Estimates, from a fitted model

Columns: ML-estimated energy of formation [eV atom⁻¹]; ML-estimated Debye temperature [kelvins]; ML-estimated volume per atom [Å³]; ML-estimated thermal conductivity [W m⁻¹ K⁻¹]
Ni2HgI4Cl is -0.42 119 30.4 0.82
cubic La0.98Gd0.02H1.5 (Fm-3m) is -0.66 302 16.90 16.3
cubic Mn3Se4 (Fd-3m) is -0.68 220 21.0 1.49
SiRh3 is -0.55 368 13.26 13.6
orthorhombic KAlS2 (Pna2_1) is -1.6 273 24.9 2.29
LiS2 is -0.75 381 17.83 2.91
orthorhombic LaAs3O9 (C222_1) is -2.0 357 13.78 2.96
BiS is -0.30 165 26.7 0.94
KH2BrO is -1.4 218 17.98 1.25
Rb2TaF6 is -3.3 213 17.20 1.26
Yb7O12 is -3.7 389 13.83 6.3
IrGe2 is -0.29 255 16.71 18.0
BiSI0.26Cl0.74 is -0.62 155 26.6 0.77
hexagonal InCo3 (P6_3/mmc) is 0.02 284 13.14 16.3
GdTa is 0.03 199 24.4 14.4
Ga3Li5 is -0.27 386 15.52 46.9
SeTe2 is -0.03 155 30.6 1.53
MgS4W is -0.9 241 21.8 2.60
BrCu3 is -0.20 210 16.99 21.6
RbGdF4 is -4.0 280 16.68 2.56
Pr2Pt2O7 is -2.2 412 12.84 4.98
Li11O3 is -1.2 563 12.78 41.2
LiS is -1.1 401 16.98 2.45
Fe0.69Sb1.31O4 is -1.6 515 11.36 12.5
Mn3GeO8 is -1.9 699 9.41 12.4
Ti2Co3Sn is -0.43 402 13.95 13.5
hexagonal Na0.75Co0.7Ni0.3O2 (P6_3/mmc) is -1.4 421 10.56 4.26
MgSi2Ni is -0.35 501 14.59 34.7
cubic Ag12As4Se13 (I-43m) is -0.14 123 23.3 0.275
La3O4 is -3.7 329 16.88 6.1
HfW2Se2S4 is -1.0 216 20.2 8.0
Pmma Mo0.82Pt1.18 is -0.30 364 14.99 26.8